Values estimated by a neural network for known or invented materials (not first-principles results)

| Formula | Space group | Method | Electron-phonon resistivity at 300 K [μΩ·cm] |
|---|---|---|---|
| ScOs3Fe8 | No. 194 | ML-DFT-r2SCAN | 80 |
| Ba7La | Fm-3m | ML-DFT-PBEsol | 84 |
| Sr2MoC2 | No. 155 | ML-DFT-r2SCAN | 56 |
| LiY2Al | No. 225 | ML-DFT-r2SCAN | 57 |
| Ga12PtLi6 | No. 62 | ML-DFT-r2SCAN | 45.6 |
| Ti5Sn3S | P63/mcm | ML-DFT-r2SCAN | 76 |
| HfCo3B | No. 127 | ML-PBEsol + spin-orbit coupling | 36.8 |
| KCaNi2Ge2 | No. 31 | ML-DFT-r2SCAN | 34.0 |
| Li2Dy3MnCo2 | No. 2 | ML-DFT-r2SCAN | 112 |
| ordered Hf0.5Ti1.5As | No. 107 | ML-PBEsol + spin-orbit coupling | 28.5 |
| TiCd3Pt5Au | No. 139 | ML-DFT-r2SCAN | 9.9 |
| Ag4Au3Zn | No. 12 | ML-DFT-r2SCAN | 4.7 |
| Sm2PbTe | No. 141 | ML-DFT-r2SCAN | 34.7 |
| Tb2MgIr6Al9 | No. 191 | ML-DFT-r2SCAN | 30.3 |
| TiTe2 | P-3m1 | ML-DFT-r2SCAN | 65 |
| Fe3AlC3 | Cc | ML-DFT-r2SCAN | 85 |
| Sr7Zn6Bi4Pd2Au6 | No. 65 | ML-DFT-PBEsol | 47 |
| Ti3As2 | R-3c | ML-DFT-r2SCAN | 85 |
| TaPtSb2 | No. 129 | ML-PBEsol + spin-orbit coupling | 47 |
| Ti6C2O | No. 136 | ML-DFT-r2SCAN | 31.0 |
| Sr2MgCu2 | No. 127 | ML-DFT-r2SCAN | 24.6 |
| Ca4MgPd2Au3 | No. 191 | ML-DFT-r2SCAN | 15.1 |
| Mn3Ni2As3Ru4 | P3m1 | ML-DFT-PBEsol | 66 |
| TiVInC | No. 186 | ML-DFT-PBEsol | 29.1 |
| MoBeB | No. 194 | ML-DFT-r2SCAN | 13.3 |
| Eu2GaGeN | No. 11 | ML-DFT-r2SCAN | 65 |
| HfPdBi | No. 216 | ML-PBEsol + spin-orbit coupling | 68 |
| Nb2TcOs | No. 39 | ML-DFT-r2SCAN | 20.5 |
| Ba2La2NiN3 | No. 143 | ML-DFT-PBEsol | 98 |
| Hf5Pd9P7 | No. 38 | ML-DFT-r2SCAN | 136 |
| TmIrTe | No. 216 | ML-DFT-r2SCAN | 36.2 |
| Ru3GaAs2 | No. 62 | ML-DFT-PBEsol | 54 |